Learned estimates of DFT results for known or invented materials (not first-principles results).

Nitrogen on the oxygen site in CuTaO<sub>3</sub> (R-3) was studied in ML-HSE06 (remark: further charges may be stable), where its transition level above valence band (0/-1) equals 0.60 eV.
Palladium on the sodium site in Cs<sub>2</sub>NaTlBi<sub>2</sub> (Ibam) was studied in ML-HSE06 (remark: further charges may be stable), where its transition level above valence band (0/-1) equals 0.40 eV.
Within ML-HSE06, phosphorus on the selenium site in Pt<sub>2</sub>Pd<sub>3</sub>Se<sub>8</sub> (Pbam) (remark: further charges may be stable) is found to have a transition level above valence band (0/-1) of 0.40 eV.
Sb on Sn's site in SnSe2 (P-3m1) was studied in ML-HSE06 (remark: further charges may be stable), where its transition level above valence band (0/-1) equals 1.10 eV.
Al on Ti's site in Zr3Ti3N8 (I-4) was studied in ML-r²SCAN with HSE06 band edges (remark: further charges may be stable), where its transition level above valence band (0/-1) equals 0.00 eV.
Bromine on the sulfur site in BaSnSb<sub>2</sub>S<sub>6</sub> (P-1) was studied in ML-HSE06 (remark: further charges may be stable), where its transition level above valence band (0/-1) equals 1.60 eV.
Within ML-r²SCAN with HSE06 band edges, a hydrogen interstitial in SrCuSF (P4/nmm) (remark: further charges may be stable) is found to have a transition level above valence band (0/-1) of 1.55 eV.
Silver on the cadmium site in AgCd<sub>2</sub>AlSe<sub>4</sub> (I-42m) was studied in ML-r²SCAN+rVV10 with HSE06 band edges (remark: further charges may be stable), where its transition level above valence band (0/-1) equals 0.58 eV.
Within ML-DD-RSH-CAM, iron on the sulfur site in K<sub>2</sub>Al<sub>2</sub>SnS<sub>4</sub> (P-1) (remark: further charges may be stable) is found to have a transition level above valence band (0/-1) of 1.65 eV.
Iron on the zinc site in CaZn<sub>2</sub>As<sub>2</sub> (P-3m1) was studied in ML-HSE06 (remark: further charges may be stable), where its transition level above valence band (0/-1) equals 0.80 eV.
Within ML-r²SCAN with HSE06 band edges, a native oxygen interstitial in Ba<sub>2</sub>Ti<sub>7</sub>O<sub>16</sub> (R-3) (remark: further charges may be stable) is found to have a transition level above valence band (0/-1) of 2.26 eV.
Al on Ge's site in Ca2Ge3O8 (C2/m) was studied in ML-HSE06 (remark: further charges may be stable), where its transition level above valence band (0/-1) equals 1.01 eV.
Silicon on the vanadium site in ZnV<sub>2</sub>O<sub>6</sub> (C2/m) was studied in ML-r²SCAN with HSE06 band edges (remark: further charges may be stable), where its transition level above valence band (0/-1) equals 1.37 eV.
Within ML-r²SCAN with HSE06 band edges, Ag on Mo's site in Bi10Mo3O24 (C2) (remark: further charges may be stable) is found to have a transition level above valence band (0/-1) of 1.03 eV.
Rb vacancy in Rb2LiScAs2 (Cmce) was studied in ML-r²SCAN+rVV10 with HSE06 band edges (remark: further charges may be stable), where its transition level above valence band (0/-1) equals 0.16 eV.
Lithium on the zinc site in ordered Cd<sub>0.25</sub>Zn<sub>0.75</sub>Se (P-4m2) was studied in ML-r²SCAN+rVV10 with HSE06 band edges (remark: further charges may be stable), where its transition level above valence band (0/-1) equals 0.08 eV.
Within ML-DD-RSH-CAM, silicon on the phosphorus site in SrP<sub>3</sub> (C2/m) (remark: further charges may be stable) is found to have a transition level above valence band (0/-1) of 0.08 eV.
Within ML-DD-RSH-CAM, potassium on the barium site in Ba<sub>2</sub>Ge (Pnma) (remark: further charges may be stable) is found to have a transition level above valence band (0/-1) of 0.00 eV.
Iron on the zinc site in ordered Cd<sub>0.25</sub>Zn<sub>0.75</sub>S (P-43m) was studied in ML-r²SCAN with HSE06 band edges (remark: further charges may be stable), where its transition level above valence band (0/-1) equals 2.93 eV.
Within ML-HSE06, a sulfur vacancy in BaPbZr<sub>2</sub>S<sub>6</sub> (P2<sub>1</sub>/m) (remark: further charges may be stable) is found to have a transition level above valence band (0/-1) of 1.77 eV.
Within ML-HSE06, Mg on Sc's site in BiSc(BO3)2 (R-3) (remark: further charges may be stable) is found to have a transition level above valence band (0/-1) of 0.33 eV.
Phosphorus on the selenium site in AgMg<sub>2</sub>AlSe<sub>4</sub> (I-42m) was studied in ML-HSE06 (remark: further charges may be stable), where its transition level above valence band (0/-1) equals 1.17 eV.
Within ML-r²SCAN with HSE06 band edges, calcium on the dysprosium site in CaDy<sub>2</sub>ZrO<sub>6</sub> (R3) (remark: further charges may be stable; 4f levels left out) is found to have a transition level above valence band (0/-1) of 1.03 eV.
Within ML-DD-RSH-CAM, aluminum on the indium site in AgIn<sub>5</sub>Se<sub>8</sub> (P-42m) (remark: further charges may be stable) is found to have a transition level above valence band (0/-1) of 1.77 eV.
Within ML-HSE06, germanium on the arsenic site in KAsF<sub>6</sub> (R-3m) (remark: further charges may be stable) is found to have a transition level above valence band (0/-1) of 2.14 eV.
Within ML-r²SCAN+rVV10 with HSE06 band edges, iodine on the selenium site in Ge<sub>4</sub>Se<sub>9</sub> (Pca2<sub>1</sub>) (remark: further charges may be stable) is found to have a transition level above valence band (0/-1) of 1.34 eV.
Within ML-r²SCAN with HSE06 band edges, zirconium on the yttrium site in Y<sub>2</sub>O<sub>3</sub> (P-3m1) (remark: further charges may be stable) is found to have a transition level above valence band (0/-1) of 5.25 eV.
Fluorine on the oxygen site in Ca<sub>2</sub>In<sub>2</sub>O<sub>5</sub> (C2/m) was studied in ML-HSE06 (remark: further charges may be stable), where its transition level above valence band (0/-1) equals 3.50 eV.
Within ML-DD-RSH-CAM, a native lutetium interstitial in LaLuO<sub>3</sub> (P2<sub>1</sub>/c) (remark: further charges may be stable) is found to have a transition level above valence band (0/-1) of 6.28 eV.
Lithium on the zinc site in ordered Cd<sub>0.25</sub>Zn<sub>0.75</sub>Te (P-43m) was studied in ML-r²SCAN+rVV10 with HSE06 band edges (remark: further charges may be stable), where its transition level above valence band (0/-1) equals 0.06 eV.
Magnesium on the gallium site in GaSb (P6<sub>3</sub>mc) was studied in ML-HSE06 (remark: further charges may be stable), where its transition level above valence band (0/-1) equals 0.02 eV.
Phosphorus on the oxygen site in C<sub>8</sub>H<sub>14</sub>N<sub>2</sub>O<sub>7</sub> (P2<sub>1</sub>2<sub>1</sub>2) was studied in ML-HSE06 (remark: further charges may be stable), where its transition level above valence band (0/-1) equals 3.43 eV.